Estimates, from a fitted model

# ML-estimated average atomic volume [Å³]; ML-estimated shear modulus [GPa]; ML-estimated indentation hardness [GPa]
K₂InAgI₆ = 39.7, 6.3, 0.79
Gd₁₀AgH₉O₂ (P-1) = 16.67, 35.3, 3.7
Ge₀.₃₈Si₀.₆₂ (I4/mmm) = 20.6, 59, 9
Rb₄Pb₃C₄Br₄O₄ = 25.1, 10.1, 1.4
KSmFeF₆ = 14.93, 24.3, 2.7
AsAuHo = 20.8, 43.0, 3.5
Gd₃ON₀.₉₉F₀.₀₁S₂ = 19.58, 45.1, 5.5
CsH₇C₄S₆ = 16.49, 5.2, 1.1
Ba₄Sr₂Ru₂N₂O₁₃ = 15.08, 35.3, 4.4
V2P = 12.81, 109, 11
NbP₃H₁₂S₄F₄ = 13.15, 6.8, 1.2
Cs₅Au₃O₂ = 33.7, 7.3, 1.0
AlBr3Cl6 = 30.7, 3.91, 0.75
RbI₄Au = 41.0, 5.3, 0.70
ordered Li₁.₅Na₀.₅CrO₄ = 12.51, 22.6, 3.4
MgC₁₂F₁₀ (P2₁/c) = 12.45, 7.0, 2.5